Neural-network predictions (not calculations)

We ran ML-DFT-r2SCAN on Al4Co2Tm (I4/mmm) (remark: 4f moments left out) and found that its spin polarisation at Fermi level is -10 %. When Nb3Co2 (P4/mmm) is calculated with ML-DFT-r2SCAN, the spin polarisation at Fermi level is 35 %.